MgCoSb6 [P-1], (122) surface; an ML model of the study of adsorption in HSE06+D4 (starting from r2SCAN's structures); adsorption energy of H by HSE06+D4 -0.14 eV
IrP₃O₉(100) surface [C2/c]; ML-RPBE; adsorption energy of H by RPBE -0.72 eV
La₅In₂Si₂ (lanthanum indium silicide) [Cmce], (210) face; an ML model of the study of adsorption in HSE06 (starting from r2SCAN's structures); adsorption energy of N by HSE06 -1.98 eV
Pd₅CuTe (palladium copper telluride) [P4/mmm], (001) face; ML-RPBE; adsorption energy of OOH by RPBE 4.14 eV
NiInNbS₃ (nickel indium niobium sulfide) [Cmcm], (010) face; an ML model of the study of adsorption in HSE06 (starting from r2SCAN's structures); adsorption energy of H by HSE06 0.58 eV
P₄Ta₆Cr₆Ag₂C₉(101) surface [C2/m]; an ML model of the study of adsorption in HSE06+D4 (starting from r2SCAN's structures); adsorption energy of O by HSE06+D4 -0.81 eV
GdZrCo₂ intermetallic [R3̄m], (101̄4) face; an ML model of the study of adsorption in HSE06+D4 (starting from r2SCAN's structures); adsorption energy of N by HSE06+D4 -2.18 eV
CdIn4As4Se [R3m], (11-20) surface; an ML model of the study of adsorption in HSE06+D4 (starting from r2SCAN+rVV10's structures); adsorption energy of H by HSE06+D4 0.48 eV